Predictions of a model fitted to DFT (not first-principles results)

Ca3Sc3CuAuRh (P-6, no. 174) | ML-r2SCAN | Debye temperature (ΘD) 211 K
intermetallic Yb3Mg10Bi9 (Pna2_1, no. 33) | ML-r2SCAN+rVV10 | Debye temperature (ΘD) 198 K
intermetallic Sc2Ru3In (P4/mmm, no. 123) | ML-r2SCAN | Debye temperature (ΘD) 371 K
Y2Ni4Ge3Se (P-6m2) | ML-r2SCAN | Debye temperature (ΘD) 346 K
Bi2CoScO6 (Pc) | ML-r2SCAN+U | Debye temperature (ΘD) 365 K
C22H18Ag4N4O8 (P-1, no. 2) | ML-r2SCAN+rVV10 | Debye temperature (ΘD) 292 K
intermetallic Mn3VRh4 (P2/m, no. 10) | ML-r2SCAN | Debye temperature (ΘD) 422 K
intermetallic La3In2Al (P-3m1, no. 164) | ML-r2SCAN | Debye temperature (ΘD) 211 K
YbRuB4 (Pbam) | ML-r2SCAN | Debye temperature (ΘD) 704 K
ScNi5 (P6/mmm) | ML-r2SCAN | Debye temperature (ΘD) 482 K
FeSBr7 (R-3) | ML-r2SCAN+U+rVV10 | Debye temperature (ΘD) 142 K
intermetallic CaAuTl (Pnma, no. 62) | ML-r2SCAN | Debye temperature (ΘD) 149 K
ZnAgInTe3 (zinc silver indium telluride) (P2_1/m, no. 11) | ML-r2SCAN+rVV10 | Debye temperature (ΘD) 162 K
La2Mg4IrW (Amm2) | ML-r2SCAN | Debye temperature (ΘD) 231 K
holmium chromate(V) (I4_122, no. 98) | ML-r2SCAN+U | Debye temperature (ΘD) 421 K
Cs3Yb4Eu3S12 (cesium ytterbium europium sulfide) (R-3m, no. 166) | ML-r2SCAN+rVV10 | Debye temperature (ΘD) 227 K
intermetallic Sc2Zn3Al3 (Pm, no. 6) | ML-r2SCAN | Debye temperature (ΘD) 433 K
C14H14CoN2O4 (P1, no. 1) | ML-r2SCAN+rVV10 | Debye temperature (ΘD) 340 K
Ca4Si (calcium silicide) (I4/m, no. 87) | ML-r2SCAN | Debye temperature (ΘD) 307 K
NaLiPdF4 (sodium lithium palladium fluoride) (P2_1/c, no. 14) | ML-r2SCAN | Debye temperature (ΘD) 333 K
Dy5Tl3As2Ru4 (C2/m) | ML-r2SCAN | Debye temperature (ΘD) 222 K
intermetallic MnCr2Au (P4/mmm, no. 123) | ML-r2SCAN | Debye temperature (ΘD) 332 K
intermetallic Y9Zr5Rh4 (P4/mmm, no. 123) | ML-r2SCAN | Debye temperature (ΘD) 263 K
La14H26N2O12Tl (P-1, no. 2) | ML-r2SCAN+rVV10 | Debye temperature (ΘD) 327 K